Approximate values from a learned model for known or invented materials (not simulated directly)

Compound, Functional, Remark, E_c(film) - E_c(substrate) [eV]
P-6m2 GaSe(0001) on P-4m2 InGaAs2(112) [zincblende (110)], ML-r2SCAN+rVV10 with HSE06 band edges, -, 0.72
Pm-3m SrTiO3(110)/F-43m GaSb(110) heterostructure, ML-r2SCAN+rVV10 with HSE06 band edges, -, -0.58
R-3m Bi2Te3(0001)/Pm-3m Sr3BiN(110) heterostructure, ML-r2SCAN+rVV10 with HSE06 band edges, -, -1.57
P63/m AcBr3(10-11) on C2/m Ga2O3(100), ML-r2SCAN+rVV10 with HSE06 band edges, -, 1.47
I4/mmm SnF4(001)/P-3m1 SrZn2P2(10-11) heterostructure, ML-r2SCAN+rVV10 with HSE06 band edges, -, -1.46
Fd-3m La2Zr2O7(110)/I-42m Cu2HgSiTe4(001) heterostructure, ML-r2SCAN+rVV10 with HSE06 band edges, -, 2.06
"Fm-3m YN(100)/F-43m ScAuSn(110) heterostructure, lattice match 2", ML-r2SCAN+rVV10 with HSE06 band edges, -, -0.43
Pn-3m Cu2O(111)/F-43m GaSb(100) heterostructure, ML-r2SCAN+rVV10 with HSE06 band edges, -, 0.36
"Fm-3m RbF(100)/I4/mmm Sr2ZnN2(110) heterostructure, lattice match 3", ML-r2SCAN+rVV10 with HSE06 band edges, -, 0.58
P42/mnm RuIn3(001) on I-42m Cu2WS4(001), ML-r2SCAN+rVV10 with HSE06 band edges, -, -0.22
P42/m La2Pd2O5(110)/I-42d ZnSnSb2(100) heterostructure, ML-r2SCAN+rVV10 with HSE06 band edges, -, 0.63
Cmc21 Ag2GeS3(100)/Cmce P(010) heterostructure, ML-r2SCAN+rVV10 with HSE06 band edges, -, -0.03
P63mc BeO(10-10)/P-43m Cu3NbSe4(110) heterostructure, ML-r2SCAN+rVV10 with HSE06 band edges, -, 4.26
Fm-3m Na2S(110) on Cc Cu2SiSe3(010), ML-r2SCAN+rVV10 with HSE06 band edges, -, 0.19
C2/c ZnSiO3(100)/R-3m Ba3V2O8(0001) heterostructure, ML-r2SCAN+rVV10 with HSE06 band edges, -, 0.44
P-3m1 Pr2O3(0001)/Pc Ag2ZnSiS4(010) heterostructure, ML-r2SCAN+rVV10 with HSE06 band edges, 4f levels left out, 1.21